crystal  space group  case  theory  remark  result
BGaO4Sr  Ccc2, orthorhombic  absolute temperature 300 K  ML-r²SCAN  -  lattice thermal conductivity κ_l in the absence of isotopic disorder 2.0 W m-1 K-1
a-In3Ge20Se77 (at.%)  -  -  ML-r²SCAN+rVV10  a learned potential made the glass  ΔE_form -0.1 eV per atom
S2SeY3  Immm, orthorhombic  -  ML-r²SCAN  -  ħω_p 5.6 eV
BCrO3  R-3c, rhombohedral  (11-20) facet  ML-RPBE  -  RPBE adsorption energy of N 2.0 eV
Fe5Co4Ge  C2/m  (100) surface  ML-RPBE  -  RPBE adsorption energy of H -0.5 eV
β-Al1.25In0.25Ga0.5O3/β-AlIn0.25Ga0.75O3 heterostructure (substrate: β-Al0.75Ga1.25O3(−201))  -  -  an ML model of a dielectric-dependent hybrid+SOC  this method failed a lab check  band offset VBM(β-Al1.25In0.25Ga0.5O3) − VBM(β-AlIn0.25Ga0.75O3) -0.1 eV
Fe3Li3MgO7  Cm, monoclinic  -  ML-r²SCAN+U  -  estimated electronic band gap 2.1 eV
Ca2Cr2SeTe5Zn  P2_1, monoclinic  -  ML-r²SCAN+rVV10  -  electron effective mass 1.2 m0
EuKO3Zn  C2/m, monoclinic  (100) facet, from the bulk band edges  ML-r²SCAN  -  ionisation energy 3.4 eV
Cu3Na3O15V4Zn2  C2/c, monoclinic  -  ML-r²SCAN+U  -  estimated electronic band gap 1.7 eV
Be4Ga4H21K  P-4, tetragonal  -  ML-HSE06  -  estimated electronic band gap 6.0 eV
P63/mmc Hf(0001) on Fm-3m MgO(100)  -  -  ML-r²SCAN+rVV10 with HSE06 band edges  this method failed a lab check  electron Schottky barrier 2.2 eV
film of crystalline Mo3WC4 on HfO2, with 7 interfacial O atoms per nm²  -  -  ML-r²SCAN  a learned potential made the glass; this method failed a lab check  effective workfunction Φ_eff 4.6 eV
Ba2ZrS4(001)/YNiSb(110) junction  -  -  ML-r²SCAN+rVV10 with HSE06 band edges  -  band offset VBM(Ba2ZrS4) − VBM(YNiSb) -2.0 eV
In0.5625Al0.4375P/Al0.4375Ga0.5625Sb heterostructure (substrate: In0.9375Ga0.0625P(110))  -  -  ML-HSE06+SOC  this method failed a lab check  band offset VBM(In0.5625Al0.4375P) − VBM(Al0.4375Ga0.5625Sb) -1.3 eV
a-Y2O3–Al2O3–SrO (40.2 mol% Y2O3, 23.8 mol% Al2O3, 36.1 mol% SrO)  -  -  ML-r²SCAN  a learned potential made the glass  estimated band gap (tail states included) 3.9 eV